Learned estimates of DFT results for known or invented materials

When NbTiAuCaO<sub>6</sub> in #146 is calculated with ML-r²SCAN, the r2SCAN-calculated ε<sub>inf</sub> is 6.4.
When amorphous Si<sub>16.5</sub>Zr<sub>14.5</sub>Nb<sub>2</sub>O<sub>67</sub> is calculated with ML-r²SCAN with HSE06's shift (remark: a learned potential made the glass; this method failed a lab check), the predicted Tauc gap is 5.0 eV.
We ran ML-HSE06 + spin-orbit coupling on Ge0.875Sn0.125/Zn0.75Mg0.25Se0.9375Te0.0625 on Si0.59Ge0.41(001) (remark: this method failed a lab check) and found that its valence-band edge of Ge<sub>0.875</sub>Sn<sub>0.125</sub> above that of Zn<sub>0.75</sub>Mg<sub>0.25</sub>Se<sub>0.9375</sub>Te<sub>0.0625</sub> is 1.8 eV.
When a-Hf<sub>0.8</sub>Sr<sub>0.2</sub>O<sub>2</sub> on top of GaN is calculated with ML-r²SCAN with hybrid band edges (remark: a learned potential made the glass; this method failed a lab check), the electron tunneling barrier is 2.0 eV.